Estimates from a network trained on simulations.

[ML-r2SCAN+rVV10] W(110) on top of Sr-terminated cubic perovskite-type SrMoO3(001) (remark: this method failed a lab check): work of separation (WoS) = 1.5 J m⁻²
[ML-r2SCAN+rVV10] Bi(0001) on top of rhombohedral perovskite-type LaAlO3(11−20) (remark: this method failed a lab check): work of separation (WoS) = 0.4 J m⁻²
[ML-r2SCAN+rVV10] CuPd(110) on top of M′-fergusonite-type YTaO4(010) (remark: this method failed a lab check): work of separation (WoS) = 0.8 J m⁻²
[ML-r2SCAN+rVV10] Co(0001) on top of rhenium diboride-type ReB2(10−10) (remark: this method failed a lab check): work of separation (WoS) = 4.7 J m⁻²